1. CaRuPdTe2 (I-4m2, #119): ML-r²SCAN plasmonic quality −ε1/ε2 at 633 nm 0.06
2. GaFe6BSb2 (P-6m2, #187): ML-r²SCAN reflectance (450 nm) 49.6 %
3. Hf2CuNi2P4 (Imm2): ML-r²SCAN Poisson ratio 0.293
4. Bi (0001) on a Si-terminated La2SiO5 (010) substrate: ML-r2SCAN+rVV10 (remark: this method failed a lab check) work of adhesion (at most twice the metal's surface energy) 0.347 J/m²